Surrogate-model predictions for possibly hypothetical materials.

ML-HSE06 run on orthorhombic TlPSeS2 (space group #71), (011) surface plane, from the bulk band edges finished: ionization energy = 5.87 eV
ML-r²SCAN+rVV10 run on a-Al2O3–MgO–Y2O3 (60.7 mol% Al2O3, 36.1 mol% MgO, 3.3 mol% Y2O3) (remark: a learned potential made the glass) finished: formation energy = -3.21 eV/atom
ML-r²SCAN run on rhombohedral La3MnFe8 (space group #160), (0001) surface plane finished: surface energy = 1.17 J/m2
ML-r²SCAN with HSE06 band edges run on triclinic Ga27As26N (space group #1), Mg at the Ga position (Mg_{Ga}), in the growth environment that most promotes this defect (remark: further charges may be stable) finished: formation energy with Fermi level in mid gap = 0.26 eV
ML-r²SCAN run on monoclinic Li2HfS3 (space group #12) finished: electronic permittivity = 6.08
an ML model of a dielectric-dependent hybrid + spin-orbit coupling run on lanthanum scandate/Ba0.5Pb0.5Zr0.75Ti0.25O3 heterojunction on SrZrO3(001) (remark: this method failed a lab check) finished: hole barrier from the first layer into the second = -0.51 eV
ML-r²SCAN+rVV10 run on orthorhombic Cs2P2S6 (space group #71) (remark: without LO-TO splitting) finished: highest zone-center phonon frequency = 669 cm-1
ML-r²SCAN run on cubic CuIr2S4 (space group #227) finished: phonon-limited resistivity at 300 K = 160 μΩ cm